ML-r2SCAN gives melt-quenched amorphous MgO0.927N0.049 (remark: a learned potential made the glass) a static dielectric constant of 10.
ML-r2SCAN+U gives Al7Re3O20 in P2/c, #13 a shear modulus of 117 GPa.
ML-r2SCAN predicts that Cu2HfI6 in P1, #1 has an electronic permittivity by r2SCAN of 5.1.
ML-TASK predicts that MgGa4Se4S in Pm, #6 has a predicted band gap of 2.7 eV.
ML-r2SCAN predicts that amorphous Zr46La32W22 oxide (remark: a learned potential made the glass) has a static dielectric constant of 21.
ML-HSE06 gives YP5 (yttrium pentaphosphide) in P21/m, #11 an electronic permittivity of 10.
ML-r2SCAN with hybrid band edges gives a WS2 monolayer channel with an a-Si0.8Er0.2O1.9 dielectric (remark: a learned potential made the glass; this method failed a lab check; 4f levels left out) an electron barrier of 2.4 eV.
ML-r2SCAN+rVV10 predicts that NiY2F8 in Pnma, #62 has a predicted band gap of 3.5 eV.
ML-r2SCAN+rVV10 with HSE06 band edges predicts that VN (100)/GaTe monolayer (remark: this method failed a lab check) has an electron barrier of 0.4 eV.
ML-r2SCAN+rVV10 gives RbGaAl2Cl8 in R-3, #148 a mean electron mass of 0.7 electron masses.
ML-r2SCAN predicts that MnTe (manganese telluride) in Fm-3m, #225 has a mean linear thermal expansion at 300 K of 18 ppm/K.
ML-r2SCAN+U and HSE06 gives CaVSc2O7 in P-1, #2 an electronic permittivity of 4.1.
ML-r2SCAN+rVV10 predicts that the La4CaBi5 (001) surface in I4/m, #87 has a surface energy of 0.6 J/m².
ML-r2SCAN gives the Li2Ca2Cu3Rh12 (02-21) surface in R-3m, #166 a surface energy of 1.8 J/m².
ML-r2SCAN+rVV10 predicts that melt-quenched amorphous (La2O3)0.51(Y2O3)0.49 (remark: a learned potential made the glass) has a formation energy of -3.7 eV/atom.
ML-r2SCAN predicts that the Ca3MoN4 (010) surface in Pmn21, #31 (from the bulk band edges) has an ionization potential of 3.3 eV.